Machine-learning estimates, not calculations

estimated DFT-r2SCAN predicts that migration of the Si_Ga–V_Ga pair in zinc-blende gallium(III) phosphide [F4̄3m] (charge state -2) has a migration barrier of 2.58 eV.

ML-DFT-HSE06 predicts that a pair made of As substituting for In and Al substituting for In in cubic indium sesquioxide has a binding energy of the complex ((Al_In-As_In)⁺² from Al_In⁰ + As_In⁺², positive means attraction) of 0.2 eV.

estimated DFT-HSE06 predicts that a pair made of a K interstitial defect and substitutional As in cubic diamond (carbon) (remark: shallow levels aren't counted) has an ε(+2/+1) − Ev of 3.52 eV.

surrogate DFT-HSE06 gives a pair made of Sn substituting for Al and B substituting for Al in α-aluminium oxide a binding energy of the complex ((B_Al-Sn_Al)⁺¹ from B_Al⁰ + Sn_Al⁺¹, positive means attraction) of 0.42 eV.

ML-predicted DFT-HSE06 gives a pair made of a Cu interstitial defect and Re substituting for Ti in rutile (titania) (remark: shallow levels aren't counted) an ε(+4/+3) − Ev of 2.02 eV.

estimated DFT-HSE06 predicts that a pair made of Ga substituting for Si and Ga substituting for Si in β-trisilicon tetranitride [P6₃/m] has a binding energy of the complex ((Ga_Si-Ga_Si)⁻¹ from Ga_Si⁻¹ + Ga_Si⁰, positive means attraction) of 0.23 eV.

surrogate DFT-HSE06 predicts that a pair made of a Zr monovacancy and W substituting for Si in zircon (ZrSiO₄) has a binding energy of the complex (neutral pair from neutral constituents, positive means attraction) of 6.62 eV.

ML-DFT-HSE06 predicts that a pair made of a Mn interstitial defect and substitutional Na in c-elemental silicon has a binding energy of the complex ((Na_Si-Mnᵢ)⁺¹ from Na_Si⁰ + Mnᵢ⁺¹, positive means attraction) of 1.69 eV.

surrogate DFT-r2SCAN predicts that Sr migration by the vacancy mechanism in YOF [R-3m] (rhombohedral, on Y's site, paired with a vacancy of Y, charge -4) has a migration barrier of 2.94 eV.

ML-estimated DFT-HSE06 gives B on Ga's site next to interstitial C in zinc-blende GaAs [F-43m] a binding energy of the complex (EF at midgap, positive means attraction) of 0.85 eV.

ML-predicted DFT-HSE06 predicts that a pair made of N substituting for S and Fe substituting for Mo in molybdenite (molybdenum(IV) sulfide) [P6₃/mmc] has a binding energy of the complex ((Fe_Mo-N_S)⁰ from Fe_Mo⁰ + N_S⁰, positive means attraction) of 0.08 eV.

ML-predicted DFT-HSE06 gives a pair made of Y substituting for Si and O on the N site in sinoite (disilicon dinitride oxide) a binding energy of the complex (EF at the VBM, positive means attraction) of 0.95 eV.

surrogate DFT-HSE06 gives a pair made of Na substituting for Si and B substituting for Si in α-quartz silicon dioxide [P3₂21] (remark: shallow levels aren't counted) an ε(+1/0) − Ev of 1.38 eV.

estimated DFT-HSE06 predicts that a pair made of La substituting for Hf and B substituting for Hf in HfO₂ (hafnium dioxide) [Pca2₁] has a binding energy of the complex ((B_Hf-La_Hf)⁺¹ from B_Hf⁺¹ + La_Hf⁰, positive means attraction) of 1.63 eV.

ML-estimated DFT-HSE06 gives Fe on Ga's site next to Na on Ga's site in wurtzite GaN [P63mc] (remark: shallow levels aren't counted) an Ec − ε(−1/−2) of 1.88 eV.

ML-DFT-r2SCAN gives Cl migration by the interstitial mechanism in Y2O3 [Ia-3] (bixbyite, charge -1) a migration barrier of 1.64 eV.

surrogate DFT-HSE06 gives a pair made of Nb substituting for Hf and La substituting for Si in hafnon (hafnium orthosilicate) a binding energy of the complex ((La_Si-Nb_Hf)⁻³ from La_Si⁻¹ + Nb_Hf⁻², positive means attraction) of -0.08 eV.

ML-predicted DFT-HSE06 predicts that a pair made of Zn substituting for W and Be substituting for W in 2H-tungsten(IV) selenide (remark: shallow levels aren't counted) has an ε(−2/−3) − Ev of 1.13 eV.

surrogate DFT-r2SCAN predicts that Ag hopping between interstitial positions in rock-salt magnesia [Fm3̄m] (charge state +2) has a migration barrier of 0.82 eV.

ML-DFT-HSE06 predicts that Zr hopping between interstitial positions in zinc-blende boron monoarsenide [F4̄3m] (charge state +2) has a migration barrier of 2.39 eV.

estimated DFT-HSE06 predicts that a pair made of a Ge interstitial and substitutional S in diamond-cubic germanium has a binding energy of the complex (EF at midgap, positive means attraction) of 1.9 eV.

surrogate DFT-HSE06 predicts that In on La's site next to Mg on La's site in rhombohedral LaAlO3 [R-3c] has a binding energy of the complex (neutral pair from neutral constituents, positive means attraction) of 0.16 eV.

ML-estimated DFT-HSE06 predicts that Re on C's site next to interstitial H in 3C-SiC [F-43m] has a binding energy of the complex (neutral pair from neutral constituents, positive means attraction) of 2.51 eV.

ML-estimated DFT-HSE06 predicts that a pair made of a Cr interstitial defect and N substituting for O in m-zirconium oxide (remark: shallow levels aren't counted) has an ε(−1/−2) − Ev of 5.07 eV.

ML-estimated DFT-HSE06 gives a pair made of Si substituting for Ce and I substituting for O in cubic cerium(IV) oxide (remark: shallow levels aren't counted) an ε(+5/+3) − Ev of 0.44 eV.

ML-DFT-HSE06 predicts that a pair made of a Co interstitial defect and a Zn monovacancy in wurtzite zinc(II) oxide [P6₃mc] has a binding energy of the complex ((V_Zn-Coᵢ)⁰ from V_Zn⁻² + Coᵢ⁺², positive means attraction) of 3.81 eV.

ML-DFT-HSE06 predicts that Mg on Ge's site next to Si on Ge's site in rutile GeO2 [P42/mnm] (remark: shallow levels aren't counted) has an ε(−1/−2) − Ev of 1.3 eV.

ML-estimated DFT-HSE06 gives Y on Zn's site next to a vacancy of Zn in zinc-blende ZnS [F-43m] a binding energy of the complex (neutral pair from neutral constituents, positive means attraction) of 3.15 eV.

ML-predicted DFT-HSE06 predicts that C migration by the interstitial mechanism in AlAs [F-43m] (zinc-blende, charge +2) has a migration barrier of 1.06 eV.

ML-predicted DFT-HSE06 gives a pair made of a Na interstitial defect and a H interstitial defect in c-boron nitride (remark: shallow levels aren't counted) an ε(+2/0) − Ev of 3.02 eV.

surrogate DFT-HSE06 predicts that S on N's site next to interstitial Li in wurtzite AlN [P63mc] has a binding energy of the complex ((S_N-Liᵢ)⁰ from S_N⁰ + Liᵢ⁺¹ + e⁻, positive means attraction) of 1.13 eV.

estimated DFT-HSE06 gives Mo migration by the interstitial mechanism in Sc2O3 [Ia-3] (bixbyite, charge +2) a migration barrier of 2.23 eV.